Estimates from a network trained on simulations for real and hypothetical materials.

ML-r2SCAN+rVV10 and r2SCAN run on monoclinic NaCuAl₂Te₂Se₂ (C2, #5) finished: integrated IR intensity (strongest peak) = 435 km/mol
ML-HSE06 run on Zn2SeS (R3m) finished: Δn = 0.01
ML-HSE06, of the electrons alone, at long wavelengths run on monoclinic LiRbTiO₃ (C2/m, #12) finished: Δn = 0.14
ML-r²SCAN run on orthorhombic HfTiAs₂Te₂ (Imm2, #44) finished: ε′(633 nm) = 11
ML-r²SCAN run on Ti4MnIn2Al (P4/mmm) finished: electron spin polarisation at εF = 0 %
ML-r2SCAN shifted to the HSE06 gap run on monoclinic BaTeWO₅ (P2₁/c, #14) finished: Δn (long-wavelength limit) = 0.09
ML-r²SCAN run on tetragonal Cu₂FeGe (P4/mmm, #123) finished: R(450 nm) = 56 %
ML-r²SCAN run on SrRhInSc (Cm) finished: elastic modulus c33 = 73 GPa